Properties predicted by machine learning for real and hypothetical materials.

Within ML-r2SCAN, HfZrAu [P4mm] is found to have a product of electrical resistivity ρ and carrier mean free path λ of 21.3 ×10⁻¹⁶ Ω m².